A fitted model's guesses for materials that may not exist (not simulated directly)

formula & symmetry & method & result \\
\hline
trigonal MgLi5SbTe2 & P-3m1 & ML-r2SCAN & r2SCAN electronic dielectric constant 6.12 \\
Ba3Sr3Ni7F26 & Immm & ML-HSE06 & clamped-ion dielectric permittivity ε(∞) 2.38 \\
tetragonal CsLuO4 & I41/a & ML-HSE06 & clamped-ion dielectric permittivity ε(∞) 2.77 \\
CaLaPNO5 & R-3c & ML-r2SCAN and HSE06 & clamped-ion dielectric permittivity ε(∞) 3.39 \\
TlPbCuSiO4 & Pc & ML-HSE06, on the structure from r2SCAN+U & clamped-ion dielectric permittivity ε(∞) 4.22 \\
cubic Sn2Ga2Cd30ZnTe36 & I-43m & ML-r2SCAN and r2SCAN+rVV10 & clamped-ion dielectric permittivity ε(∞) 8.3 \\
cubic ordered Mg0.75Cd0.25Te & P-43m & ML-r2SCAN0 & clamped-ion dielectric permittivity ε(∞) 5.19 \\
tetragonal Al5AgS8 & P-42m & ML-HSE06 & clamped-ion dielectric permittivity ε(∞) 4.60 \\